Neither calculated nor measured, every value below is a machine-learned model's estimate of what the named method would find. Some random noise has been added.

Going by ML-r2SCAN, the work of separation (relaxed, with the impurity staying on whichever surface gives the lower energy) for the In(101)-on-Ti-ended Mn5Si3-type Ti5Si3(0001) interface carrying C at a coverage of 1 ML (remark: not checked against measurements) should be about 0.6 J/m2.
ML-r2SCAN | the interface between Sb(0001) and B-ended aluminium diboride-type HfB2(0001) containing N at 1.43 monolayer coverage (remark: not checked against measurements) | film-substrate work of separation (including relaxation, with the impurity remaining on the surface where it is more stable) | about 0.04 J/m²
The ML-r2SCAN relaxed work of separation for Sb(0001) on C-ended ζ-Fe2N-type W2C(110) with 4.2e14 Cr atoms per square centimetre where the two meet (remark: not checked against measurements) is about 1.2 J/m2.
Q: What is the ML-r2SCAN separation energy per unit area (after relaxation, impurity kept on the side that minimizes the energy) for Rh(001) on MoN(10-11) (δ-MoN structure) with 1.0e15 Cl atoms per square centimetre between them (remark: not checked against measurements)? A: about 1.0 J/m².
Here the impurity-modified work of separation for an overlayer of In(101) on Al-ended 211 MAX-type V2AlC(0001) with C at 13.9 atoms per nm² at the buried interface (remark: not checked against measurements) is given by ML-r2SCAN as 0.30 J/m2.
Method: ML-r2SCAN; property: impurity-modified work of separation; structure: the Pd(111)/S-ended Ti2SC(0001) (211 MAX structure) stack with Mn at a dose of 3.2e14 cm^-2 between the layers (remark: not checked against measurements); value: 1.7 J/m².
Question: For an overlayer of In(101) on rock salt-type TiN(110) with 8.6 atoms of F per square nanometre at the buried interface (remark: this method has passed no lab check, and failed one on pairs that react), what is the interfacial work of separation (both surfaces relaxed, impurity retained by the one that binds it more strongly) in ML-r2SCAN+rVV10? Answer: 0.5 J/m².
If you need the work of separation for a film of Cu(111) on rutile-type IrO2(101) with 6.1e14 Cl atoms per square centimetre at the interface (remark: not checked against measurements), ML-r2SCAN gives 0.6 J/m².
For the Ca(111)/Al-ended 211 MAX-type Ti2AlC(0001) junction incorporating H at a coverage of 3/4 ML (remark: this method has passed no lab check, and failed one on pairs that react), the work of separation (relaxed, with the impurity staying on whichever surface gives the lower energy) at the ML-r2SCAN+rVV10 level of theory is 1.6 J/m².
Q: What is the ML-r2SCAN+rVV10 impurity-modified work of separation for the Ga(010)/WSi2(001) (molybdenum disilicide structure) interface with an amount of F equivalent to 1/3 ML (remark: this method has passed no lab check, and failed one on pairs that react)? A: about 1.31 J/m².
The relaxed film-substrate work of separation obtained with ML-r2SCAN for the Pb(001)/NiSi(011) (MnP structure) boundary decorated with Cl at a coverage of 1.31 ML (remark: not checked against measurements) is 0.6 J/m².
For the Cu(111)/zircon-type HfSiO4(101) interface with H at 3/4 monolayer coverage (remark: not checked against measurements), we find the ML-r2SCAN interfacial work of separation (both surfaces relaxed, impurity retained by the one that binds it more strongly) to be 0.12 J/m2.
For a system consisting of In(101) deposited over 8.9 atoms of N per square nanometre on Al2O3(0001) (corundum structure) (remark: not checked against measurements), the ML-r2SCAN relaxed separation energy per unit area is 0.83 J/m2.
Density functional theory with ML-r2SCAN+rVV10 puts the relaxed interfacial work of separation for TiN(001) bonded to TiSi-ended Mn5Si3-type Ti5Si3(0001) with F at 0.37 monolayer coverage in between (remark: this method has passed no lab check, and failed one on pairs that react) at 1.0 J/m².
Result for an interface holding a sheet density of 3.7e14 H atoms per cm² between Ru(0001) and V-ended aluminium diboride-type VB2(0001) (remark: not checked against measurements), ML-r2SCAN level, work of separation (relaxed, with the impurity staying on whichever surface gives the lower energy): about 4.58 J/m².
For Nb(110)/rock salt-type TiN(110) with 2/3 ML of S between film and substrate (remark: this method has passed no lab check, and failed one on pairs that react), ML-r2SCAN+rVV10 gives the relaxed work of separation as 2.1 J/m².
For reference, the ML-r2SCAN+rVV10 relaxed separation work (lower of the values for leaving the impurity on the film or on the substrate) for an overlayer of CuPd(110) on Hf-ended SrHfO3(101) (orthorhombic perovskite structure) with B at a dose of 7.5e14 cm^-2 at the buried interface (remark: this method failed a lab check: a work of adhesion's change between two substrates) is about 2.06 J/m2.
We report the ML-r2SCAN+rVV10 work of separation for Ca(111) on Al-ended 211 MAX-type V2AlC(0001) with H impurities at 8.6e14 cm⁻² trapped beneath the film (remark: this method has passed no lab check, and failed one on pairs that react) as 1.31 J/m2.
